A fitted model's guesses for possibly hypothetical materials.

[ML-r2SCAN+U] Fe8(AsO4)(PO4)7 in P1: maximum local magnetic moment = 3.8 μB
[ML-r2SCAN] ZrCrSi in #62 (remark: probably metallic, and in good metals electrons carry most of the heat): amorphous limit of the lattice thermal conductivity = 1.2 W/(m·K)
[ML-r2SCAN+rVV10] Ba2Pd4Te3Sb in #115: abs. cross section per particle volume (small sphere in water, 700–1350 nm) = 10 μm²/μm³
[ML-r2SCAN] Sc4MgIrCu2 in #166: imaginary part of the interband dielectric function at 1.5 eV = 16
[ML-r2SCAN] Rb3LaSb2O6 in #164: hole effective mass along the c axis = 1.6 m0
[ML-r2SCAN] YGeO3 in P-31m: predicted dE_g^dir/d ln V = -6.4 eV
[ML-r2SCAN] LiIr4ZnGa2 in #123: Poisson's ratio = 0.29
[ML-r2SCAN] Li3BrF6 in #12: density = 3.0 g/cm^3
[ML-r2SCAN+U] Ni6Lu2O9 in R-3: E(lowest non-FM order) − E(FM) = -67 meV per magnetic atom
[ML-r2SCAN] WZnSb in #62: unscreened Drude plasma energy = 3.2 eV
[ML-r2SCAN+D4] Ca5Mg4O2 in P-3m1: DOS at the Fermi level = 0.45 per eV per atom
[ML-r2SCAN] Ti3Al3Ni3Pt4 in #62: width of the energy range where the principal components of Re ε differ in sign = 0.00 eV
[ML-r2SCAN+U] Ac2MnSnO6 in C2/m: maximum spin moment within an atomic sphere = 4.3 μB
[ML-r2SCAN+U] Mg6Tl15Cd4Co5F45 in #2: highest longitudinal-optic mode frequency at the Brillouin zone centre = 507 1/cm
[ML-r2SCAN+rVV10] AgZnBS3 in #122: average volume per atom = 17 Å³/atom
[ML-r2SCAN with spin–orbit coupling] CaInF5 in #19: valence-band spin-splitting energy = 0.3 meV
[ML-r2SCAN] CaMg5Au2 in #71: bulk modulus = 50 GPa
[ML-HSE06] Sc2W3O12 in #60, Cl_{O} (remark: further charges may be stable): trap depth Ec − Et (0/-) = 0.4 eV
[ML-r2SCAN+rVV10] Se36As35Hf29 glass (remark: a learned potential made the glass): mean nearest-neighbour bond distance = 2.55 Å
[ML-r2SCAN] Sc2SiAlN in #123: elastic stiffness constant C11 = 234 GPa
[ML-r2SCAN+rVV10] Li (110)–ZrN (110) interface (remark: this method failed a lab check): adhesion work (no more than twice the surface energy of the metal) = 1.1 J m⁻²
[ML-r2SCAN] Ag2UO2(PO4)2 in #12: CB1–CB2 separation within the CBM spin channel = 0.0 eV
[ML-r2SCAN] TiPdPt in I4/mmm: elastic stiffness constant C12 = 191 GPa
[ML-r2SCAN] ThO2 in #5: h⁺ polaron binding energy = 250 meV
[ML-HSE06] Ca6HfO8 in #225: predicted smallest valence-to-conduction band separation at the same k-point = 5.9 eV
[ML-r2SCAN] CoMn3 in Pmmm: normalized volume derivative of the magnetic moment, (V/M)(dM/dV) = 0.7
[ML-r2SCAN with spin–orbit coupling] LiSrAlF6 (LiSAF): bandgap (r2SCAN, SOC included) = 8.3 eV
[ML-r2SCAN+U] MgSnP4O12 in C2/c, at 300 K: 50% thermal conductivity accumulation frequency = 54 1/cm
[ML-r2SCAN] Zr2AgAu in Pmma: position of the reflectivity dip = 636 nm
[ML-r2SCAN] ZnHf6N4 in #63: density of states at the Fermi level with spin-orbit coupling = 0.32 per eV per atom
[ML-r2SCAN] Na4Al3Ge3O12I in #160, evaluated at temperature T = 300 K: heat-capacity-weighted phonon–phonon linewidth in per cent of frequency = 2.7
[ML-r2SCAN] Li8CdTe2OF16 in #1: average volume per atom = 12 Å³/atom